Machine-learning estimates for known or invented materials

With ML-r2SCAN+rVV10, we obtain for Y2Si2O7(010)/WC(10-11) (remark: this method failed a lab check) an interface separation energy of 2.14 J m-2.

Calculations on FePt(001)/tetragonal PbTiO3(100) with ML-r2SCAN+rVV10 (remark: this method failed a lab check) yield an interface separation energy of 2.28 J m-2.

With ML-r2SCAN+rVV10, we obtain for Fd-3m Y2Ti2O7(110) on Imma Zn2SnO4(100) [spinel (110)] (remark: this method failed a lab check) an interface separation energy of 1.52 J m-2.

With ML-r2SCAN+rVV10, we obtain for Ra(110)/SrTa2O6(100) (remark: this method failed a lab check) an interface separation energy of 1.18 J m-2.

With ML-r2SCAN+rVV10, we obtain for BaMg2Sb2(0001)/body-centered cubic W(110) (remark: this method failed a lab check) an interface separation energy of 2.06 J m-2.

With ML-r2SCAN+rVV10, we obtain for Au(100)/InP(111)B (remark: this method failed a lab check) an interface separation energy of 1.86 J m-2.

Calculations on Fm-3m K2Te(111) on F-43m AlSb(100) with ML-r2SCAN+rVV10 (remark: this method failed a lab check) yield an interface separation energy of 0.48 J m-2.

Calculations on NdCd(111)/Ge(111), fit 2 with ML-r2SCAN+rVV10 (remark: this method failed a lab check) yield an interface separation energy of 2.49 J m-2.

With ML-r2SCAN+rVV10, we obtain for ZrIr3(110)/CdP2(100) (remark: this method failed a lab check) an interface separation energy of 3.03 J m-2.

With ML-r2SCAN+rVV10, we obtain for Al(110)/BaPd(010) (remark: this method failed a lab check) an interface separation energy of 1.41 J m-2.

With ML-r2SCAN+rVV10, we obtain for Pnma HfSi(001) on P42/mnm TiO2(100) (remark: this method failed a lab check) an interface separation energy of 1.56 J m-2.

Calculations on Ru2B3(10-12)/Cu(110), fit 2 with ML-r2SCAN+rVV10 (remark: this method failed a lab check) yield an interface separation energy of 3.51 J m-2.

With ML-r2SCAN+rVV10, we obtain for Ag3Sn(001)/NiSi(111) (remark: this method failed a lab check) an interface separation energy of 2.23 J m-2.

Calculations on KBr(110)/LiNbO2(0001) with ML-r2SCAN+rVV10 (remark: this method failed a lab check) yield an interface separation energy of 0.61 J m-2.

Calculations on Fm-3m LiF(100) on I41/amd HfSiO4(110) with ML-r2SCAN+rVV10 (remark: this method failed a lab check) yield an interface separation energy of 0.64 J m-2.

With ML-r2SCAN+rVV10, we obtain for NbSe2(0001)/CuGaSe2(110) (remark: this method failed a lab check) an interface separation energy of 0.28 J m-2.

With ML-r2SCAN+rVV10, we obtain for Bi2GeO5(100)/SrMnO3(100) (remark: this method failed a lab check) an interface separation energy of 2.29 J m-2.

Calculations on NbRu(101)/MgCN2(01-12) with ML-r2SCAN+rVV10 (remark: this method failed a lab check) yield an interface separation energy of 1.22 J m-2.

Calculations on Pnnm CaCl2(010) on R-3m CuAlO2(01-12) with ML-r2SCAN+rVV10 (remark: this method failed a lab check) yield an interface separation energy of 0.52 J m-2.

With ML-r2SCAN+rVV10, we obtain for PbS(111)/PbBr2(001) (remark: this method failed a lab check) an interface separation energy of 0.37 J m-2.

With ML-r2SCAN+rVV10, we obtain for TiSi2(010) (Cmcm)/V(100) (remark: this method failed a lab check) an interface separation energy of 4.73 J m-2.

With ML-r2SCAN+rVV10, we obtain for P63/mmc InGaO3(11-20) on F-43m AlP(110) (remark: this method failed a lab check) an interface separation energy of 1.79 J m-2.

Calculations on InPO4(010)/Ge(110), fit 2 with ML-r2SCAN+rVV10 (remark: this method failed a lab check) yield an interface separation energy of 1.34 J m-2.

Calculations on BaAgSb(10-10)/TeO2(100) with ML-r2SCAN+rVV10 (remark: this method failed a lab check) yield an interface separation energy of 0.74 J m-2.

Calculations on LiCl(100)/GeSe(100), fit 2 with ML-r2SCAN+rVV10 (remark: this method failed a lab check) yield an interface separation energy of 0.25 J m-2.

With ML-r2SCAN+rVV10, we obtain for ZrRu(110)/TiO2(110) (P4_2/mnm) (remark: this method failed a lab check) an interface separation energy of 2.35 J m-2.

Calculations on KCuO2(110)/ScAs(100) with ML-r2SCAN+rVV10 (remark: this method failed a lab check) yield an interface separation energy of 0.65 J m-2.

With ML-r2SCAN+rVV10, we obtain for Fm-3m BaS(100) on Ia-3d Y3Al5O12(100) (remark: this method failed a lab check) an interface separation energy of 1.02 J m-2.

Calculations on Pb2O3(10-1)/Y2BiO2(001) with ML-r2SCAN+rVV10 (remark: this method failed a lab check) yield an interface separation energy of 3.67 J m-2.

Calculations on R-3m RbHoSe2(10-14) on Pbca PdS2(001) with ML-r2SCAN+rVV10 (remark: this method failed a lab check) yield an interface separation energy of 0.42 J m-2.

With ML-r2SCAN+rVV10, we obtain for P63/mmc Ti2GaN(0001) on R-3 MgTiO3(01-12) (remark: this method failed a lab check) an interface separation energy of 2.65 J m-2.

With ML-r2SCAN+rVV10, we obtain for Nb2B3(010)/Rb2O(100) (remark: this method failed a lab check) an interface separation energy of 0.49 J m-2.